Predictions of a model fitted to DFT for known or invented materials (not first-principles results).

With ML-r²SCAN+rVV10 with HSE06 band edges, we obtain for orthorhombic PbBr₂(100) deposited on cubic SiGe(110) a valence-band offset (PbBr₂ minus SiGe) of -2.30 eV.
Calculations on amorphous Hf59Sb33W8 oxide with ML-r2SCAN (remark: a learned potential made the glass) yield a low-frequency dielectric constant of 15.9.
Calculations on Ti₄SbPN₂ (space group P-6m2) with ML-r2SCAN yield an estimated band gap of 0.00 eV.
With ML-r²SCAN with HSE06 band edges, we obtain for Se on P's site in SrGe2P2 (space group P42mc) (in the growth that favours it most) (remark: further charges may be stable) a formation energy with the Fermi level at midgap of 1.58 eV.
Calculations on the Si₁₋ₓGeₓ (x = 0.125)–Al₀.₈₁₂₅Ga₀.₁₈₇₅P₀.₈₇₅Sb₀.₁₂₅ heterointerface grown on GaAs(110) with ML-HSE06+SOC (remark: this method failed a lab check) yield a conduction-band offset (Al₀.₈₁₂₅Ga₀.₁₈₇₅P₀.₈₇₅Sb₀.₁₂₅ minus Si₀.₈₇₅Ge₀.₁₂₅) of 0.25 eV.
Calculations on c-BN(110) with a ScPd₂Ga overlayer with ML-r²SCAN with HSE06 band edges (remark: this method failed a lab check) yield an n-type Schottky barrier height of 2.71 eV.
Calculations on a (10-11)-oriented Tl₄AgSbS₅ surface (space group R-3) (from the bulk band edges) with ML-r²SCAN+rVV10 yield an E_vac − E_VBM of 4.82 eV.
Calculations on potassium bismuth tungstate (KBiW₂O₈) (space group C2/c) with ML-r2SCAN yield an electron band mass of 2.08 m_e.
With ML-r²SCAN+rVV10, we obtain for amorphous Si42Ga40N18 at 2.359 g/cm³ (remark: a learned potential made the glass) an elastic modulus of 123 GPa.
Calculations on amorphous Zr56Bi36Y8 oxide with ML-r²SCAN+rVV10 (remark: a learned potential made the glass) yield an energy of formation of -2.90 eV/atom.
With ML-r²SCAN with HSE06 band edges, we obtain for Sn on Ge's site in Cu2ZnGeS4 (space group I-42m) (remark: further charges may be stable) an acceptor ionization energy (0/-1) of 1.62 eV.
Calculations on MnInReO₇ (space group P-3) with ML-r²SCAN+U, with HSE06's ε∞ yield an εs of 10.5.